Q: What does ML-r2SCAN+D3 give for amorphous As51S39Ga10 (remark: a learned potential made the glass)?
A: The predicted energy gap excluding band tails is 1.58 eV.

Task: estimate the ML-r²SCAN result for amorphous Si49Y32Sc19 oxide (remark: a learned potential made the glass).
Answer: predicted band gap (tail states included) 4.54 eV

Task: estimate the ML-HSE06 result for glassy SiYAlON (18.1 at.% Si, 16.6 at.% Y, 3 at.% Al, 56.1 at.% O and 6.2 at.% N) (remark: a learned potential made the glass).
Answer: predicted band gap (tail states included) 4.95 eV

Q: What does ML-HSE06 give for amorphous Si66Al26Sr8 oxide (remark: a learned potential made the glass)?
A: The predicted band gap (tail states included) is 5.72 eV.

Q: What does ML-r2SCAN+D3 give for amorphous As28Se72 (remark: a learned potential made the glass)?
A: The predicted energy gap excluding band tails is 1.62 eV.

Q: What does ML-r²SCAN give for amorphous La54Si46 oxide (remark: a learned potential made the glass)?
A: The predicted band gap (tail states included) is 4.50 eV.

Q: What does ML-r²SCAN give for glassy GeScON (28.9 at.% Ge, 8.2 at.% Sc, 48.4 at.% O and 14.5 at.% N) (remark: a learned potential made the glass)?
A: The predicted band gap (tail states included) is 2.90 eV.

Q: What does ML-r²SCAN give for glassy SiYLaON (20.9 at.% Si, 13.2 at.% Y, 4.7 at.% La, 46.5 at.% O and 14.7 at.% N) (remark: a learned potential made the glass)?
A: The predicted band gap (tail states included) is 3.55 eV.